Output of a DFT surrogate for known or invented materials

| compound | symmetry | system | functional | remark | result |
|---|---|---|---|---|---|
| SnIn2Sr2S7 | No. 11 | for T = 300 K | ML-r²SCAN+rVV10 | - | kL (no isotope scattering) 1.8 W/(m K) |
| SrMgCdP2 | I-4 | - | ML-r2SCAN | - | E_f -0.9 eV/atom |
| AmCuRa2O6 | No. 139 | (001) surface | ML-r2SCAN | - | ionisation energy 3.4 eV |
| Ca2ZnN2(110) covered by rhombohedral InSe(0001) | - | - | ML-r²SCAN+rVV10 | this method failed a lab check | interface separation energy 0.4 J/m² |
| Ti2MgO5 | No. 63 | Li dopant on a Mg site (Li_Mg), at the allowed chemical potentials that minimize its formation energy | ML-r²SCAN with HSE06 band edges | further charges may be stable | defect formation energy at mid-gap 0.6 eV |
| VKO3 | No. 160 | - | ML-r2SCAN | without LO-TO splitting | maximum zone-center phonon frequency (no LO-TO splitting) 858 cm-1 |
| In2ScO4Cl | No. 33 | neutral Sc vacancy (V_Sc), Sc-rich conditions | ML-r²SCAN+U | - | formation enthalpy 14.1 eV |
| amorphous As41Te29Se23Si7 | - | - | an ML model of a learned potential | - | mass density ρm 4.6 g cm⁻³ |
| InAuZr | No. 187 | (10-13) surface | ML-r2SCAN | - | surface energy 1.4 J/m² |
| glassy Si28.5Mg10.5O48.2N12.8 | - | - | ML-r²SCAN+rVV10 | a learned potential made the glass | Young's modulus of elasticity 110 GPa |
| amorphous Te63Si21Sn16 | - | - | ML-r²SCAN+D3 | a learned potential made the glass | estimated electronic gap not counting tail states 1.2 eV |
| Cd4Al6O12Te | I-43m | neutral Al vacancy, Al-rich | ML-r²SCAN+rVV10 | - | formation enthalpy 13.1 eV |
| Cd2CuFeO3S | P4/nmm | (001) surface, from the bulk band edges | ML-HSE06 | - | ionisation energy 5.4 eV |
| MgNa4Si10Te10Se12 | No. 2 | - | ML-r²SCAN+rVV10 | - | directionally averaged lattice thermal conductivity κl at 300 K for a monoisotopic composition (Peierls–Boltzmann equation, r2SCAN) 0.4 W/(m K) |
| Hf3SiN2 | No. 194 | - | ML-r2SCAN | - | Drude plasma frequency 3.9 eV |
| Hg5ZnSeS5 | No. 13 | - | ML-r2SCAN | - | average linear thermal expansivity at T = 300 K 9 ppm/K |